A fitted model's guesses for known or invented materials (not calculations):

tetragonal ZnCo6Pt4Rh5 [P4/mmm] / ML-DFT-r2SCAN / G-modulus 98 GPa